Machine-learning estimates, not calculations

At the surrogate HSE06 level, the Mo_Ga-V_As pair in zinc-blende GaAs shows a binding energy (attraction positive) for Mo_Ga(-1) + v_As(-1) → Mo_Ga–v_As(-2) of 1.24 eV. According to ML-estimated HSE06, the O_N substitutional defect next to the Sc-on-Si substitution in beta-Si3N4 (remark: shallow levels aren't counted) has a -2/-4 level relative to the VBM of 5.72 eV. At the ML-HSE06 level, the 1NN complex of substitutional La on the Hf site with the Na_Hf substitutional defect in monoclinic HfO2 (P21/c) shows a pair binding energy (La_Hf(-1) + Na_Hf(0) → La_Hf–Na_Hf(-1)) of 0.88 eV. According to ML-predicted HSE06, the Mg_Al-Mn_i complex in alpha-Al2O3 (remark: shallow levels aren't counted) has a location of ε(+1/0) above the valence band edge of 3.97 eV.